Surrogate-model predictions for real and hypothetical materials (not calculations):

compound  functional  specific interfacial energy [J/m^2]
film of ZrB12 on ZnTe(110)  ML-r2SCAN  1.69
film of WRh3 on c-BN(110)  ML-r2SCAN  4.16